| Compound | Symmetry | Theory | Surface energy [J/m2] |
|---|---|---|---|
| Bi₄IrPdSr₂(041) slab | #63 | ML-r2SCAN+rVV10 | 0.66 |
| AgCa₂Yb₂(101) slab | #127 | ML-r2SCAN+rVV10 | 0.74 |